Properties predicted by machine learning

| Compound | Functional | Remark | Result |
|---|---|---|---|
| Al<sub>0.5</sub>In<sub>0.5</sub>As/Mg<sub>0.3125</sub>Hg<sub>0.6875</sub>S heterostructure on a (001) InP substrate | ML-HSE06 + SOC | this method failed a lab check | valence band offset of In<sub>0.5</sub>Al<sub>0.5</sub>As with respect to Hg<sub>0.6875</sub>Mg<sub>0.3125</sub>S 0.7 eV |
| Hg<sub>0.625</sub>Zn<sub>0.375</sub>S<sub>0.8125</sub>Te<sub>0.1875</sub>/Cd<sub>0.9375</sub>Zn<sub>0.0625</sub>S heterostructure on a (001) ZnSe substrate | ML-HSE06 + SOC | this method failed a lab check | valence band offset of Hg<sub>0.625</sub>Zn<sub>0.375</sub>S<sub>0.8125</sub>Te<sub>0.1875</sub> with respect to Zn<sub>0.0625</sub>Cd<sub>0.9375</sub>S 0.8 eV |
| Ga<sub>0.5</sub>In<sub>0.5</sub>Sb/Al<sub>0.75</sub>In<sub>0.25</sub>Sb heterostructure on a (001) In<sub>0.625</sub>Al<sub>0.375</sub>As substrate | ML-HSE06 + SOC | this method failed a lab check | valence band offset of In<sub>0.5</sub>Ga<sub>0.5</sub>Sb with respect to In<sub>0.25</sub>Al<sub>0.75</sub>Sb 0.4 eV |
| GaAs0.0625Sb0.9375/In0.4375Al0.5625As0.3125P0.1875Sb0.5 on InAs(001) | ML-HSE06 + SOC | this method failed a lab check | valence band offset of GaAs<sub>0.0625</sub>Sb<sub>0.9375</sub> with respect to In<sub>0.4375</sub>Al<sub>0.5625</sub>As<sub>0.3125</sub>P<sub>0.1875</sub>Sb<sub>0.5</sub> 0.5 eV |
| Ga<sub>0.75</sub>In<sub>0.25</sub>P/In<sub>0.125</sub>Al<sub>0.3125</sub>Ga<sub>0.5625</sub>As<sub>0.75</sub>P<sub>0.25</sub> heterostructure on a (110) GaAs substrate | ML-HSE06 + SOC | this method failed a lab check | valence band offset of In<sub>0.25</sub>Ga<sub>0.75</sub>P with respect to In<sub>0.125</sub>Al<sub>0.3125</sub>Ga<sub>0.5625</sub>As<sub>0.75</sub>P<sub>0.25</sub> -0.2 eV |
| In0.125Ga0.875As/Hg0.1875Zn0.8125S0.5Se0.5 on GaAs(001) | ML-HSE06 + SOC | this method failed a lab check | valence band offset of In<sub>0.125</sub>Ga<sub>0.875</sub>As with respect to Hg<sub>0.1875</sub>Zn<sub>0.8125</sub>S<sub>0.5</sub>Se<sub>0.5</sub> 1.0 eV |
| GaAs0.875P0.125/Hg0.1875Zn0.5625Cd0.125Mg0.125Se on Ge(110) | ML-HSE06 + SOC | this method failed a lab check | valence band offset of GaAs<sub>0.875</sub>P<sub>0.125</sub> with respect to Hg<sub>0.1875</sub>Zn<sub>0.5625</sub>Cd<sub>0.125</sub>Mg<sub>0.125</sub>Se 0.6 eV |
| Si0.4375Ge0.5625/Ge0.96875Sn0.03125 on Ge(001) | ML-HSE06 + SOC | this method failed a lab check | valence band offset of Si<sub>0.4375</sub>Ge<sub>0.5625</sub> with respect to Ge<sub>0.96875</sub>Sn<sub>0.03125</sub> -0.3 eV |